| Compound | Space group | Theory | Result |
|---|---|---|---|
| AlInO4Sn | P4/nmm, tetragonal | ML-r²SCAN+rVV10 | electron DOS effective mass 0.97 mₑ |
| Al8Cu3Li3S15 | I-4, tetragonal | ML-r2SCAN meta-GGA | crystallographic density Dx 2.69 g/cm3 |